Estimated by a model fitted to DFT

Crystal & Theory & Remark & Result \\
\hline
Co2MnSi (110) (Fm-3m)/LiO (0001) (P63/mmc) & estimated r2SCAN+rVV10 & this method failed a lab check: work of separation & work of separation per unit area 2.23 J/m^2 \\
PdAs2 (110) (Pa-3)/InAs (110) (F-43m) & estimated r2SCAN+rVV10 & this method failed a lab check: work of separation & work of separation per unit area 1.19 J/m^2 \\
Y5Ge3 (0001) (P63/mcm)/Ni3Ge (111) (Pm-3m) & estimated r2SCAN+rVV10 & - & work of separation per unit area 2.77 J/m^2 \\
LiTa3O8 (110) (C2/c)/GaF3 (10-14) (R-3c) & estimated r2SCAN+rVV10 & - & work of separation per unit area 1.03 J/m^2 \\
Co (111) (Fm-3m)/LaNi2 (111) (Fd-3m) & estimated r2SCAN+rVV10 & - & work of separation per unit area 2.96 J/m^2 \\
PbI2 (0001) (P63mc) [4H polytype]/RbLuSe2 (10-14) (R-3m) & estimated r2SCAN+rVV10 & - & work of separation per unit area 0.23 J/m^2 \\
Nb2C (100) (Pnma)/Ga (001) (Cmce) & estimated r2SCAN+rVV10 & - & work of separation per unit area 3.41 J/m^2 \\
BaMg2As2 (0001) (P-3m1)/BaTiO3 (210) (P4mm) & estimated r2SCAN+rVV10 & - & work of separation per unit area 1.32 J/m^2 \\
Sc-terminated ScB2 (0001) (aluminium diboride structure)/NiAl (110) interface & estimated r2SCAN+rVV10 & this method has passed no lab check, and failed one on pairs that react & interface separation energy 3.26 J/m^2 \\
Im-3m Mo(110) on Pbcn W2C(010) & estimated r2SCAN+rVV10 & - & work of separation per unit area 5.35 J/m^2 \\
Fe4N (100) (Pm-3m)/Li3N (10-10) (P6/mmm) & estimated r2SCAN+rVV10 & this method failed a lab check: work of separation & work of separation per unit area 2.38 J/m^2 \\
Cmc21 Cs2S3(010) on Ibam SiS2(010) & estimated r2SCAN+rVV10 & - & work of separation per unit area 0.18 J/m^2 \\
SrHg (110) (Pm-3m)/RuSb2 (010) (Pnnm) & estimated r2SCAN+rVV10 & this method failed a lab check: work of separation & work of separation per unit area 1.46 J/m^2 \\
Co (0001) (P63/mmc)/SrAg5 (0001) (P6/mmm) & estimated r2SCAN+rVV10 & - & work of separation per unit area 2.52 J/m^2 \\
Hf2Si (211) (I4/mcm)/In (001) (I4/mmm) & estimated r2SCAN+rVV10 & - & work of separation per unit area 2.15 J/m^2 \\
TaNi2 (112) (I4/mmm)/ScSb (100) (Fm-3m) & estimated r2SCAN+rVV10 & - & work of separation per unit area 2.44 J/m^2 \\
Cs (100) (Im-3m)/SrMg (100) (Pm-3m) & estimated r2SCAN+rVV10 & - & work of separation per unit area 0.51 J/m^2 \\
Th (100) (Fm-3m)/BaTe2 (101) (I4/mcm) & estimated r2SCAN+rVV10 & this method failed a lab check: work of separation & work of separation per unit area 2.35 J/m^2 \\
LaH2 (110) (Fm-3m)/InSb (110) (F-43m) & estimated r2SCAN+rVV10 & this method failed a lab check: work of separation & work of separation per unit area 1.05 J/m^2 \\
RhF3 (01-12) (R-3c)/BN (0001) (P63/mmc) & estimated r2SCAN+rVV10 & - & work of separation per unit area 0.4 J/m^2 \\
CaMoO4 (101) (I41/a)/CuInTe2 (110) (I-42d) & estimated r2SCAN+rVV10 & - & work of separation per unit area 0.39 J/m^2 \\
Co2B (101) (I4/mcm)/YGe3 (010) (Cmcm) & estimated r2SCAN+rVV10 & - & work of separation per unit area 3.66 J/m^2 \\
ZnWO4 (010) (wolframite structure)/Ta (110) interface & estimated r2SCAN+rVV10 & this method failed a lab check: a work of adhesion's change between two substrates & interface separation energy 2.17 J/m^2 \\
Pd2Ge (10-10) (P-62m)/NaI (110) (Fm-3m) & estimated r2SCAN+rVV10 & this method failed a lab check: work of separation & work of separation per unit area 0.77 J/m^2 \\